CuInAl4Se8 (space group C2, #5); ML-DFT (r2SCAN); total infrared intensity 3817 km/mol
SrLa3Fe3CrO12 (space group R3, #146); ML-r²SCAN+U and HSE06; total infrared intensity 27060 km/mol